Output of a DFT surrogate.

ML-r2SCAN shifted to the HSE06 gap run on NaTlS2O7 (P-1) finished: 589 nm refractive index = 1.69
ML-r2SCAN shifted to the HSE06 gap run on CsCuBeTe2 (Pbcm) finished: 589 nm refractive index = 2.66
ML-r2SCAN shifted to the HSE06 gap run on FrSbF6 (R-3) finished: 589 nm refractive index = 1.45
ML-r2SCAN shifted to the HSE06 gap run on AgCa4P3 (#194) finished: 589 nm refractive index = 3.44
ML-r2SCAN+rVV10 shifted to the HSE06 gap run on GaHgBr4 (#2) finished: 589 nm refractive index = 2.13
ML-r2SCAN+U+rVV10 shifted to the HSE06 gap run on Mn2SnCl6 (P-31m) finished: 589 nm refractive index = 2.03
ML-r2SCAN shifted to the HSE06 gap run on WGa2MgO6 (#15) finished: 589 nm refractive index = 2.10
ML-r2SCAN shifted to the HSE06 gap run on WYN3 (#63) finished: 589 nm refractive index = 2.93
ML-r2SCAN shifted to the HSE06 gap run on GdZnLiO3 (#63) finished: 589 nm refractive index = 1.91
ML-r2SCAN+U shifted to the HSE06 gap run on CaMo(CuO3)2 (C2/c) finished: 589 nm refractive index = 2.31
ML-r2SCAN+rVV10 shifted to the HSE06 gap run on CdRb2Br4 (#139) finished: 589 nm refractive index = 1.79
ML-r2SCAN shifted to the HSE06 gap run on Bi12InZrAcO23 (#197) finished: 589 nm refractive index = 2.40
ML-r2SCAN shifted to the HSE06 gap run on MgCdBe2S4 (I-42m) finished: 589 nm refractive index = 2.27
ML-r2SCAN shifted to the HSE06 gap run on Th2PuN4 (Pbam) finished: 589 nm refractive index = 3.07
ML-r2SCAN shifted to the HSE06 gap run on PbZr2Sr8O14 (#74) finished: 589 nm refractive index = 1.95
ML-r2SCAN+rVV10 shifted to the HSE06 gap run on C20H20I3N4O2Re (P-1) finished: 589 nm refractive index = 2.06
ML-r2SCAN shifted to the HSE06 gap run on FrBiO4 (P4/mmm) finished: 589 nm refractive index = 2.03
ML-r2SCAN shifted to the HSE06 gap run on AgPbO2Cl (#63) finished: 589 nm refractive index = 2.40
ML-r2SCAN shifted to the HSE06 gap run on gadolinium pyrogermanate (#92) finished: 589 nm refractive index = 1.86
ML-r2SCAN shifted to the HSE06 gap run on AcFrF4 (#123) finished: 589 nm refractive index = 1.55
ML-r2SCAN+rVV10 shifted to the HSE06 gap run on ordered Cs0.75K0.25Cl (#65) finished: 589 nm refractive index = 1.59
ML-r2SCAN shifted to the HSE06 gap run on Al6Cd4PoO12 (#217) finished: 589 nm refractive index = 1.93
ML-r2SCAN+U+rVV10 shifted to the HSE06 gap run on Mn13Si2I24 (#147) finished: 589 nm refractive index = 2.51
ML-r2SCAN+rVV10 shifted to the HSE06 gap run on SnSi2S6 (#15) finished: 589 nm refractive index = 2.48